Machine-learning estimates, not calculations

{"formula": "cubic SrMg(110) on top of CsCl-type TmTl(110)", "xc": "estimated r²SCAN+rVV10", "interface separation energy [J m-2]": 1.43}
{"formula": "tetragonal magnesium fluoride (110) on top of δ-ZnCl2(010)", "xc": "estimated r²SCAN+rVV10", "interface separation energy [J m-2]": 0.64}
{"formula": "rhodium(111) on Si-terminated 312 MAX-structured titanium silicon carbide (0001)", "xc": "estimated r²SCAN+rVV10", "remark": "this method has passed no lab check, and failed one on pairs that react", "work of interfacial separation per unit area [J m-2]": 5.24}
{"formula": "olivine-type calcium orthogermanate (101) on top of cubic lithium sulfide (111)", "xc": "estimated r²SCAN+rVV10", "interface separation energy [J m-2]": 1.28}
{"formula": "Fm-3m NbN(100) on Fd-3m TiW(110) [bcc (110)]", "xc": "estimated r²SCAN+rVV10", "interface separation energy [J m-2]": 3.32}
{"formula": "cubic V3Ge(100) on top of cubic antiperovskite Ca3PN(100)", "xc": "estimated r²SCAN+rVV10", "remark": "this method failed a lab check: work of separation", "interface separation energy [J m-2]": 2.11}
{"formula": "tetragonal niobium phosphide (103) on top of hexagonal holmium(10-10)", "xc": "estimated r²SCAN+rVV10", "interface separation energy [J m-2]": 3.34}
{"formula": "I4/mcm Zr2Ni(110) on P-6m2 InSe(0001)", "xc": "estimated r²SCAN+rVV10", "remark": "this method failed a lab check: work of separation", "interface separation energy [J m-2]": 2.18}
{"formula": "hexagonal ruthenium(10-11) on top of CsCl-type thorium monotelluride (110)", "xc": "estimated r²SCAN+rVV10", "interface separation energy [J m-2]": 3.43}
{"formula": "cubic strontium telluride (100) on top of tetragonal tellurium dioxide (101)", "xc": "estimated r²SCAN+rVV10", "interface separation energy [J m-2]": 0.75}
{"formula": "L12 VIr3(100) on top of fcc nickel(111)", "xc": "estimated r²SCAN+rVV10", "interface separation energy [J m-2]": 5.54}
{"formula": "hexagonal silicon nitride (11-20) on top of monoclinic bismuth oxide (010)", "xc": "estimated r²SCAN+rVV10", "interface separation energy [J m-2]": 1.5}
{"formula": "orthorhombic AuSn4(010) on top of trigonal silicon ditelluride (0001)", "xc": "estimated r²SCAN+rVV10", "interface separation energy [J m-2]": 0.51}
{"formula": "P4/mmm CuAu(110) on I4/mcm W5Si3(100)", "xc": "estimated r²SCAN+rVV10", "interface separation energy [J m-2]": 2.68}
{"formula": "Im-3m Na(110) on Pm-3m BaNbO3(111)", "xc": "estimated r²SCAN+rVV10", "interface separation energy [J m-2]": 0.9}
{"formula": "orthorhombic zirconium digermanide (010) on top of bcc sodium(100)", "xc": "estimated r²SCAN+rVV10", "interface separation energy [J m-2]": 1.31}
{"formula": "hexagonal Nb4AlC3(0001) on top of Mn5Si3-type Y5Si3(0001)", "xc": "estimated r²SCAN+rVV10", "interface separation energy [J m-2]": 3.32}
{"formula": "cubic niobium-germanium(111) on top of fcc gold(111)", "xc": "estimated r²SCAN+rVV10", "interface separation energy [J m-2]": 3.35}
{"formula": "hexagonal beryllium oxide (11-20) on top of tetragonal magnesium hydride (100)", "xc": "estimated r²SCAN+rVV10", "interface separation energy [J m-2]": 0.59}
{"formula": "Pm-3n Mo3Ge(100) on Fm-3m NaH(100)", "xc": "estimated r²SCAN+rVV10", "remark": "this method failed a lab check: work of separation", "interface separation energy [J m-2]": 1.33}
{"formula": "P4/mmm NbRu(110) on P-3m1 BaMg2P2(10-11)", "xc": "estimated r²SCAN+rVV10", "remark": "this method failed a lab check: work of separation", "interface separation energy [J m-2]": 1.7}
{"formula": "hexagonal Sc5Si3(0001) on top of TiSi2-type RuAl2(001)", "xc": "estimated r²SCAN+rVV10", "remark": "this method failed a lab check: work of separation", "interface separation energy [J m-2]": 2.78}
{"formula": "rock-salt potassium iodide (110) on top of tetragonal tellurium dioxide (110)", "xc": "estimated r²SCAN+rVV10", "interface separation energy [J m-2]": 0.44}
{"formula": "bismuth(0001) on Pt-terminated delafossite-structured PtCoO2(0001)", "xc": "estimated r²SCAN+rVV10", "remark": "this method has passed no lab check, and failed one on pairs that react", "work of interfacial separation per unit area [J m-2]": 2.77}